Estimates, from a fitted model

Columns: ML-estimated formation enthalpy [eV per atom]; ML-estimated Debye temperature [kelvin]; ML-estimated volume per atom [Å³]; ML-estimated thermal conductivity [W/(m K)]
IrF4: -1.48, 210, 12.98, 3.3
NaTbF4: -3.99, 380, 12.92, 4.1
Ti2Mn: -0.13, 430, 15.10, 21
Ni0.9Cu0.1O (Fm-3m): -1.21, 550, 9.18, 13
ScBr3: -1.99, 170, 30.5, 1.7
Mn2SnSe4: -0.67, 220, 23.6, 1.7
CsK2F3: -2.93, 250, 21.6, 1.6
PrB2Os2: -0.43, 310, 14.86, 17
Rb3Tl2Cl9: -1.51, 130, 29.6, 0.65
Co0.08Cu0.92F2: -1.89, 360, 11.65, 2.9
Cu5Bi (Cmmm): 0.05, 250, 14.42, 41
Na3NbZn2N4: -0.54, 410, 13.83, 3.0
SbAg3Se2: -0.16, 150, 22.7, 0.22
GePdTe: -0.41, 260, 20.7, 3.0
Li3MoNO3: -1.88, 430, 12.34, 3.3
Mg3Zn6CdI18Br2: -0.93, 130, 37.1, 0.66